Surrogate-model predictions

At the ML-estimated r²SCAN+rVV10 level, Ca-terminated calcium zirconate (010) (orthorhombic perovskite structure) with a cadmium(0001) overlayer (remark: this method failed a lab check: a work of adhesion's change between two substrates) shows a work of interfacial separation per unit area of 0.71 J/m2.
At the ML-estimated r²SCAN+rVV10 level, Pm-3m VRh3(111) on P63/mmc Be(0001) shows an interface separation energy of 4.6 J/m2.
According to ML-estimated r²SCAN+rVV10, cubic SiGe(110) grown on cubic silicon(100) has an interface separation energy of 2.67 J/m2.
According to ML-estimated r²SCAN+rVV10, C15 ScNi2(100) grown on tetragonal iron(II) fluoride (001) (remark: this method failed a lab check: work of separation) has an interface separation energy of 3.27 J/m2.
According to ML-estimated r²SCAN+rVV10, cuprite cuprous oxide (111) grown on trigonal CaO2H2(0001) has an interface separation energy of 0.4 J/m2.
According to ML-estimated r²SCAN+rVV10, cubic ZrRh3(100) grown on WC-type zirconium monotelluride (10-10) has an interface separation energy of 2.62 J/m2.
At the ML-estimated r²SCAN+rVV10 level, cubic cesium bromide (110) grown on trigonal germanium dioxide (01-11) shows an interface separation energy of 0.74 J/m2.
At the ML-estimated r²SCAN+rVV10 level, P-6m2 MoP(0001) on Pmmn RuB2(110) shows an interface separation energy of 5.29 J/m2.
At the ML-estimated r²SCAN+rVV10 level, C2/m TaAs2(20-1) on Pnma Cs2S(001) (remark: this method failed a lab check: work of separation) shows an interface separation energy of 0.65 J/m2.
According to ML-estimated r²SCAN+rVV10, P-3m1 Ba3MgNb2O9(01-11) on Pa-3 PtP2(100) has an interface separation energy of 1.17 J/m2.
According to ML-estimated r²SCAN+rVV10, trigonal SrZn2P2(0001) grown on orthorhombic silver copper sulfide (100) has an interface separation energy of 0.83 J/m2.
According to ML-estimated r²SCAN+rVV10, orthorhombic molybdenum trioxide (100) grown on orthorhombic indium monosulfide (010) has an interface separation energy of 0.38 J/m2.
According to ML-estimated r²SCAN+rVV10, cubic iron(110) grown on L21 Co2MnAl(111) has an interface separation energy of 5.01 J/m2.
According to ML-estimated r²SCAN+rVV10, cubic BaNbO3(111) grown on hexagonal yttrium diboride (10-11) has an interface separation energy of 3.21 J/m2.
At the ML-estimated r²SCAN+rVV10 level, monoclinic cobalt monogermanide (100) grown on monoclinic scandium niobate (110) (remark: this method failed a lab check: work of separation) shows an interface separation energy of 1.09 J/m2.
According to ML-estimated r²SCAN+rVV10, monoclinic neodymium diselenide (100) grown on tetragonal barium titanate (110) has an interface separation energy of 1.08 J/m2.
At the ML-estimated r²SCAN+rVV10 level, Fm-3m ZrN(100) on Pnma PdGe(111) shows an interface separation energy of 2.04 J/m2.
According to ML-estimated r²SCAN+rVV10, P4/nmm CuMnAs(001) on Fd-3m C(100) (remark: this method failed a lab check: work of separation) has an interface separation energy of 4.55 J/m2.
At the ML-estimated r²SCAN+rVV10 level, pentatungsten trisilicide (101) (W5Si3 structure) with a copper(111) overlayer (remark: this method has passed no lab check, and failed one on pairs that react) shows a work of interfacial separation per unit area of 3.56 J/m2.
According to ML-estimated r²SCAN+rVV10, tetragonal titanium aluminide (110) grown on orthorhombic Te2SO7(010) (remark: this method failed a lab check: work of separation) has an interface separation energy of 0.84 J/m2.
At the ML-estimated r²SCAN+rVV10 level, cubic niobium-tin(110) grown on tetragonal Zr5Te4(100) shows an interface separation energy of 1.95 J/m2.
According to ML-estimated r²SCAN+rVV10, tetragonal Pt3Ge(101) grown on tetragonal CoPt(001) has an interface separation energy of 3.98 J/m2.
At the ML-estimated r²SCAN+rVV10 level, P4/mmm MnIr(101) on Fm-3m Co2FeGa(100) shows an interface separation energy of 4.35 J/m2.
At the ML-estimated r²SCAN+rVV10 level, B-terminated scandium diboride (0001) (aluminium diboride structure) with a platinum(111) overlayer (remark: this method has passed no lab check, and failed one on pairs that react) shows a work of interfacial separation per unit area of 4.76 J/m2.